* orthorhombic MoZn₅Al₈ [Cccm]: ML-DFT (r2SCAN) Poisson's ratio (μ) 0.266